## Sc2Pb2S7 (space group P-1)
ML-r²SCAN results
direction-averaged coefficient of linear thermal expansion (CLTE) at room temperature: 13 ppm/K

## amorphous Si0.34Zr0.33Sn0.23B0.1O1.95
ML-r2SCAN+rVV10 results
remark: a learned potential made the glass
Young modulus: 89 GPa

## SrLa2Cr2O7 (space group I4/mmm)
ML-r2SCAN+U and HSE06 results
clamped-ion dielectric permittivity ε(∞): 4.6

## SrCu2In2 (space group P4/nmm), (112) face
ML-r²SCAN results
NH3 adsorption energy (r2SCAN): -0.8 eV

## Bi3O4I (space group Pna21)
ML-r2SCAN+rVV10 results
ΔHf: -1.3 eV per atom

## K3Y3ZrS8 (space group R-3m), S_i defect, in the growth that favours it most
ML-r2SCAN+rVV10 with HSE06 band edges results
remark: further charges may be stable
formation energy for EF in the middle of the band gap: 1.1 eV

## junction between Al0.25Ga0.75As and In0.3125Al0.6875As, strained to GaAs (001)
ML-HSE06+SOC results
remark: this method failed a lab check
VBM of Al0.25Ga0.75As relative to In0.3125Al0.6875As: 0.1 eV

## CrMoN2 (space group R3m)
ML-r²SCAN results
ΔHf: -0.6 eV per atom